# A fitted model's guesses for materials that may not exist

Formula & Space group & Functional & States at Fermi level [per eV per atom] \\
\hline
Sc4CuGe10 & Pmma & ML-r²SCAN & 0.324 \\